amorphous Sb-Te-As (41 at.% Te and 18 at.% As, balance Sb) by ML-r2SCAN+D3 (remark: a learned potential made the glass) → ΔE_form 0.04 eV atom⁻¹